{"formula": "K2FeS2F", "sg": "No. 164", "case": "neutral vacancy on the F sublattice (V_F), fluorine chemical potential at its upper limit", "xc": "ML-r²SCAN", "formation enthalpy [eV]": 4.89}
{"formula": "Be2NiSiO5", "sg": "No. 12", "case": "neutral vacancy on the O sublattice (V_O), oxygen chemical potential at its upper limit", "xc": "ML-r²SCAN+U", "formation enthalpy [eV]": 6.27}
{"formula": "Ti5CGa4", "sg": "No. 166", "case": "neutral vacancy on the C sublattice (V_C), carbon chemical potential at its upper limit", "xc": "ML-r²SCAN", "formation enthalpy [eV]": 2.46}
{"formula": "HfPt8", "sg": "No. 139", "case": "neutral vacancy on the Hf sublattice (V_Hf), hafnium chemical potential at its upper limit", "xc": "ML-r²SCAN", "formation enthalpy [eV]": 6.02}
{"formula": "AgScS2", "sg": "No. 166", "case": "neutral vacancy on the S sublattice (V_S), sulfur chemical potential at its upper limit", "xc": "ML-r²SCAN", "formation enthalpy [eV]": 2.62}
{"formula": "KLaO2", "sg": "No. 15", "case": "neutral vacancy on the O sublattice (V_O), oxygen chemical potential at its upper limit", "xc": "ML-r²SCAN", "formation enthalpy [eV]": 6.72}
{"formula": "Hf3Al3C5", "sg": "No. 194", "case": "neutral vacancy on the Al sublattice (V_Al), aluminum chemical potential at its upper limit", "xc": "ML-r²SCAN", "formation enthalpy [eV]": 2.77}
{"formula": "Cs6Ag3Nb2SbO8Se4", "sg": "Fddd", "case": "neutral Ag vacancy, Ag-rich", "xc": "ML-r²SCAN+rVV10", "formation enthalpy [eV]": 0.96}
{"formula": "PdAl5", "sg": "No. 140", "case": "neutral vacancy on the Pd sublattice (V_Pd), palladium chemical potential at its upper limit", "xc": "ML-r²SCAN", "formation enthalpy [eV]": 3.28}
{"formula": "Cs2Cu2SnS4", "sg": "Fddd", "case": "neutral Cs vacancy, Cs-rich", "xc": "ML-r²SCAN", "formation enthalpy [eV]": 3.27}
{"formula": "NaScS2", "sg": "No. 148", "case": "neutral vacancy on the S sublattice (V_S), sulfur chemical potential at its upper limit", "xc": "ML-r²SCAN", "formation enthalpy [eV]": 4.75}
{"formula": "SnPbO4", "sg": "No. 65", "case": "neutral vacancy on the O sublattice (V_O), oxygen chemical potential at its upper limit", "xc": "ML-r²SCAN", "formation enthalpy [eV]": 2.32}
{"formula": "Ag2TaNbO6", "sg": "No. 12", "case": "neutral vacancy on the O sublattice (V_O), oxygen chemical potential at its upper limit", "xc": "ML-r²SCAN+rVV10", "formation enthalpy [eV]": 4.09}
{"formula": "Sc3AgN", "sg": "No. 74", "case": "neutral vacancy on the N sublattice (V_N), nitrogen chemical potential at its upper limit", "xc": "ML-r²SCAN", "formation enthalpy [eV]": 4.71}
{"formula": "Cr5FeRh2", "sg": "No. 38", "case": "neutral vacancy on the Fe sublattice (V_Fe), iron chemical potential at its upper limit", "xc": "ML-r²SCAN", "formation enthalpy [eV]": 1.85}
{"formula": "Sn2FeNbO6", "sg": "No. 146", "case": "neutral vacancy on the O sublattice (V_O), oxygen chemical potential at its upper limit", "xc": "ML-r²SCAN", "formation enthalpy [eV]": 4.36}
{"formula": "ordered Bi2Se1.5S1.5", "sg": "No. 160", "case": "neutral vacancy on the S sublattice (V_S), sulfur chemical potential at its upper limit", "xc": "ML-r²SCAN+rVV10", "formation enthalpy [eV]": 1.91}
{"formula": "La3CuZn3", "sg": "Imm2", "case": "neutral Zn vacancy, Zn-rich", "xc": "ML-r²SCAN", "formation enthalpy [eV]": 0.90}
{"formula": "CdAlSbTe", "sg": "No. 160", "case": "neutral vacancy on the Te sublattice (V_Te), tellurium chemical potential at its upper limit", "xc": "ML-r²SCAN+rVV10", "formation enthalpy [eV]": 2.54}
{"formula": "AlNi4PdW3", "sg": "No. 166", "case": "neutral vacancy on the Ni sublattice (V_Ni), nickel chemical potential at its upper limit", "xc": "ML-r²SCAN", "formation enthalpy [eV]": 2.00}
{"formula": "Sr3In2(AsS4)4", "sg": "No. 14", "case": "neutral vacancy on the S sublattice (V_S), sulfur chemical potential at its upper limit", "xc": "ML-HSE06", "formation enthalpy [eV]": 0.53}
{"formula": "CaFe4Ga8", "sg": "No. 139", "case": "neutral vacancy on the Ga sublattice (V_Ga), gallium chemical potential at its upper limit", "xc": "ML-r²SCAN", "formation enthalpy [eV]": 1.23}
{"formula": "BaTbInGaSe6", "sg": "No. 10", "case": "neutral vacancy on the Ba sublattice (V_Ba), barium chemical potential at its upper limit", "xc": "ML-r²SCAN+rVV10", "formation enthalpy [eV]": 7.06}
{"formula": "Na3BiS3", "sg": "No. 198", "case": "neutral vacancy on the S sublattice (V_S), sulfur chemical potential at its upper limit", "xc": "ML-r²SCAN+rVV10", "formation enthalpy [eV]": 2.41}